| Compound | Space group | System | Functional | Remark | Result |
|---|---|---|---|---|---|
| (021) W2Mo surface | C2/m | - | ML-r²SCAN | - | work function φ 4.18 eV |
| OsSiS | P2_1/c | Si monovacancy (VSi) | ML-HSE06 | further charges may be stable | charge-state transition level (1−/0) referenced to the VBM 0.90 eV |
| (100) CdFe3Se4 surface | P-4m2 | - | ML-r2SCAN+rVV10 | - | surface energy γ 0.60 J m-2 |
| SbPO3 | P2_1/c | - | ML-GW (G0W0@r2SCAN) | - | predicted VBM–CBM gap 5.78 eV |